These calculated values have been blurred a little, so none is exact.

For the E_seg (relative to bulk GaAs) of O in place of As at the interface of Al0.25Ga0.75As on GaAs(001) (1.56×10¹⁴ per cm²), approximate DFT-HSE06 yields about -0.5 eV.
Here the binding energy of the complex (positive means attraction) for V_O^2+ + V_O^2+ → (V_O-V_O)^4+ for a vacancy of O next to a vacancy of O in InGaZnO4 (P2/m, an ordered alloy) (remark: v_O–v_O(+4) may not be converged) is given by approximate PBE0 as -0.3 eV.
For the Eb (solute–vacancy, positive = attractive) of diffusion of nickel-site titanium via nickel vacancies in Ni, approximate DFT-r2SCAN yields 0.1 eV.
Q: What is the approximate r²SCAN+rVV10 with HSE06 band edges hole barrier from BiOBr into SnS for a bilayer with SnS on top of BiOBr (remark: this method failed a lab check: barrier for holes)? A: -2.27 eV.
Approximate DFT-HSE06 | Ag migration by the interstitial mechanism in Al2O3 (C2/m, θ-phase, charge +1) (remark: The lowest form's or the saddle's largest moves, in the smaller cell and then in HSE06, add up to over 0.8 Å, so HSE06's value is less sure) | migration barrier Em in the [0 1 0] direction | 0.1 eV
The entry for the P-doped a-Ti0.50(Si,Ge)0.50/Si0.5Ge0.5 contact (sample 2, dopant on Ge site 4 in plane 3, next to 4 Si) records the approximate r²SCAN (VASP, relaxed) ΔE_seg (bulk reference) as about -0.29 eV.
We consider Se substituting for Ge or Si at the Ge/Si(001) heterointerface (1.69×10¹⁴ per cm²), for which the approximate DFT-HSE06 partitioning energy (bulk Ge minus bulk Si) is about 0.16 eV.
For substitutional gallium complexed with substitutional indium (Ga_Ge–In_Ge) in Ge, the approximate DFT-r2SCAN binding energy of the complex (positive means attraction) for Ga_Ge^1- + In_Ge^1- → (Ga_Ge-In_Ge)^2- is -0.57 eV.
[approximate DFT-HSE06] The migration energy (Em) for three-dimensional transport for Cu migration by the interstitial mechanism in GaP (F-43m, zinc-blende, charge +1) is 0.8 eV.
The approximate HSE06 with spin–orbit coupling prediction for the hole barrier from AlAs0.75Sb0.25 into AlAs of the junction between AlSb0.25As0.75 and AlAs, coherently strained to (001)-oriented GaAs is about 0.6 eV.
If you need the (2-/0) charge transition level above the VBM for boron on the silicon site complexed with fluorine on the oxygen site (B_Si–F_O) in zircon-type HfO4Si, approximate DFT-r2SCAN gives about 5.89 eV.
The table lists the approximate DFT-HSE06 (0/1+) charge transition level above the VBM for silicon on the indium site complexed with an indium-site vacancy (Si_In–V_In) in InP (remark: Si_In–v_In(+1) can rearrange into a lower defect; the host may rearrange around Si_In–v_In(+1); Si_In–v_In can rearrange into a lower defect) as about 0.30 eV.
Entry for a crystalline Ti/a-HfO2 stack, with 7 O/nm² at the interface (remark: a learned potential made the glass): approximate DFT-r2SCAN unrelaxed W_sep = 3.44 J/m^2.
Approximate DFT-r2SCAN activation energy of diffusion for diffusion of tantalum-site palladium via tantalum vacancies in bcc Ta (Im-3m): 4.91 eV.
If approximate DFT-r2SCAN is used for O_i at the Si0.5Ge0.5/Si(001) heterointerface (1.69×10¹⁴ per cm²) (remark: the alloy is an ordered stand-in), the resulting dopant segregation energy (interface minus Si bulk) is -0.04 eV.
Turning to crystalline Ti3Os on amorphous HfO2 with 7 O/nm² between them (remark: a learned potential made the glass), the approximate DFT-r2SCAN unrelaxed W_sep amounts to 4.20 J/m^2.
Approximate DFT-r2SCAN | Ge on Si's site next to Pt on Si's site in diamond cubic Si (Fd-3m) | (0/1+) charge transition level above the VBM | 0.49 eV
